The numbers that follow are not calculations or measurements: all are machine-learned estimates of what the specified method would give. Some random noise has been added.

Entry for the Ag(001)-on-NbSi2(11-21) (C40 structure) interface carrying a sheet density of 1.2e15 O atoms per cm² (remark: not checked against measurements): ML-predicted r2SCAN relaxed separation work = 0.53 J/m2.
For reference, the ML-predicted r2SCAN+rVV10 relaxed separation energy per unit area for Ag(111) on rock salt-type ZrN(001) with 5.7e14 atoms/cm² of N between them (remark: this method has passed no lab check, and failed one on pairs that react) is 1.3 J/m².
We report the ML-predicted r2SCAN impurity-modified work of separation for a film of Cr(110) on C-ended WC(0001) (tungsten carbide structure) with B at a dose of 1.3e15 cm^-2 at the interface (remark: not checked against measurements) as 4.08 J/m2.
Within the ML-predicted r2SCAN approximation, the relaxed work of separation (cost per unit area of detaching the film, with the impurity on the more favourable face) for Cu(111) on ZrN(110) (rock salt structure) with 1.7 B atoms per square nanometre between them (remark: not checked against measurements) takes the value 2.6 J/m2.
What does ML-predicted r2SCAN give for the work of adhesion (energy per area to part the interface into relaxed surfaces, leaving the impurity where the energy is lower) of the Sn(100)/MoB(110) (α-MoB structure) stack with S at 3/4 monolayer coverage between the layers (remark: not checked against measurements)? about 0.3 J/m2.
The ML-predicted r2SCAN+rVV10 prediction for the relaxed adhesion energy (work per area to split the interface, minimized over which surface keeps the impurity) of an interface holding 10.4 atoms/nm² of O between Sn(100) and wurtzite-type GaN(10-10) (remark: this method failed its lab check) is 1.67 J/m².
